Surrogate-model predictions

At the ML-estimated r²SCAN+rVV10 level, a hexagonal Y5Ge3(10-10)/hexagonal NaO(10-10) junction (remark: this method failed a lab check: work of separation) shows a work of separation of 4.82 J m-2.
At the ML-estimated r²SCAN+rVV10 level, R-3c Ga2O3(01-12) on Fm-3m RbI(110) shows a work of separation of 0.4 J m-2.